ML estimates for possibly hypothetical materials (not first-principles results)

When PdCuTi6 in C2/m is calculated with ML-r²SCAN, the electronic density of states at the Fermi level N(EF) is 0.82 per eV per atom.

We ran ML-r²SCAN on Y6Fe4CoB30 in P4/mmm and found that its electronic density of states at the Fermi level N(EF) is 0.179 per eV per atom.